Estimates from a network trained on simulations for possibly hypothetical materials (not first-principles results):

formula & symmetry & case & functional & remark & result \\
\hline
interface between crystalline TiPtC$_2$ and amorphous ZrO$_2$, interfacial oxygen 7 nm⁻² & - & - & ML-DFT-r2SCAN & a learned potential made the glass & unrelaxed work of separation 3.29 J/m² \\
melt-quenched amorphous Hf$_{0.85}$Ti$_{0.1}$La$_{0.05}$O$_{1.975}$ & - & - & ML-DFT-r2SCAN & a learned potential made the glass & static dielectric constant 20.2 \\
BGeIr$_3$MoV & Pmmn, No. 59 & - & ML-DFT-PBEsol & - & shear modulus 130 GPa \\
V-Mo-Cr compound V$_{2}$MoCr & P4/mmm & (001) face & an ML model of the study of adsorption in HSE06 (starting from r²SCAN's structures) & - & adsorption energy of OH by HSE06 -1.83 eV \\
TiN (001) bonded to LaPO$_4$ (001) & - & - & ML-r²SCAN+rVV10 & this method failed a lab check & work of separation 0.82 J/m² \\
Mg$_2$Ni & I4/mcm, No. 140 & pair of Mg_Ni and Ni_Mg antisite defects, charge: 0 & ML-DFT-r2SCAN & - & energy to exchange two nearby atoms 1.56 eV \\
amorphous Nb65Ca19La16 oxide & - & - & ML-r²SCAN+rVV10 & a learned potential made the glass & Young's modulus 72 GPa \\
Au3Zn on GaSb(001) & - & - & ML-DFT-r2SCAN & - & interface energy 0.43 J/m² \\